Predictions of a model fitted to DFT for real and hypothetical materials.

When the (100) surface of Rb4SrBr6 (P21) is calculated with ML-r2SCAN+rVV10, the specific surface energy is 0.23 J/m².
When Pu$_{2}$ScRb$_{3}$S$_{6}$ (10-14) (R3m) is calculated with ML-r2SCAN+rVV10, the specific surface energy is 0.55 J/m².
We ran ML-r2SCAN on InCoMg$_{4}$ (101) (Immm) and found that its specific surface energy is 0.84 J/m².
We ran ML-r2SCAN on B$_{2}$SiO (111) (Pmma) and found that its specific surface energy is 1.43 J/m².
We ran ML-r2SCAN on Ir$_{3}$Ca$_{2}$O$_{9}$ (211) (I23) and found that its specific surface energy is 1.25 J/m².
We ran ML-r2SCAN+rVV10 on InSbO$_{3}$ (0001) (R3m) and found that its specific surface energy is 0.65 J/m².
When the (011) surface of CaCoP (Pnma) is calculated with ML-r2SCAN+rVV10, the specific surface energy is 1.04 J/m².
When a (301)-oriented surface of Ce3AuO (cerium gold oxide) (No. 62) is calculated with ML-r2SCAN, the specific surface energy is 1.03 J/m².